Compound & Space group & Case & Functional & Remark & Result \\
\hline
Ga₃Ni₄Sm₂ & C222₁, orthorhombic & - & ML-r²SCAN & - & electron-phonon resistivity at 300 K 67 μΩ·cm \\
Cr₂SiO₄ & Pnma, orthorhombic & - & ML-r²SCANh & - & predicted band gap 2.9 eV \\
Hf2Ag4Te18Pd2Au & R-3 & - & ML-r²SCAN & - & compression modulus 41 GPa \\
BaSnO₃/Ba₀.₅Pb₀.₅Sn₀.₂₅Ti₀.₇₅O₃ heterostructure, strained to NdGaO₃ (001) & - & - & an ML model of a dielectric-dependent hybrid + spin-orbit coupling & this method failed a lab check & conduction-band edge of Ba₀.₅Pb₀.₅Sn₀.₂₅Ti₀.₇₅O₃ above that of BaSnO₃ 0.2 eV \\
CdSe (0001) with a V₃Sb overlayer & - & - & ML-r²SCAN with HSE06 band edges & this method failed a lab check & n-type barrier height -0.4 eV \\
K3LiSiO4 & P21/c & - & ML-r²SCAN+rVV10 & - & predicted band gap 4.5 eV \\
Pbcn Mo2C(101) on Fm-3m CeO2(111) & - & - & ML-r²SCAN+rVV10 with HSE06 band edges & this method failed a lab check & n-type barrier height 0.8 eV \\
SrPd2Te2 & Ibam & - & ML-HSE & - & predicted band gap 0.0 eV \\
I41/amd ScPO4(110) on Cmc21 ZrGeTe4(010) & - & - & ML-r²SCAN+rVV10 with HSE06 band edges & - & valence-band edge of ScPO₄ above that of ZrGeTe₄ -4.4 eV \\
V2Fe5 & I4/mmm & - & ML-r²SCAN & - & electron-phonon resistivity at 300 K 22 μΩ·cm \\
Si₅H₅NAuCl & P-1, triclinic & - & ML-r²SCAN+rVV10 & - & average electron effective mass 0.7 m_0 \\
AgTeSe2 & P4/mmm & (001) surface & ML-r²SCAN & - & specific surface energy 0.2 J/m^2 \\
Ta₂Sc₄B₆N₃ & P-3m1, trigonal & - & ML-r²SCAN & - & compression modulus 244 GPa \\
ML Bi₂Te₃/Ir (100) interface & - & - & ML-r²SCAN+rVV10 with HSE06 band edges & this method failed a lab check & n-type barrier height -0.5 eV \\
amorphous Nb₀.₈₅Pb₀.₁₅Ox & - & - & ML-r²SCAN+rVV10 & a learned potential made the glass & Young's modulus 57 GPa \\
Ti₃MnN₄ & Cmmm, orthorhombic & - & ML-GGA-PBEsol & - & formation enthalpy -1.5 eV atom⁻¹ \\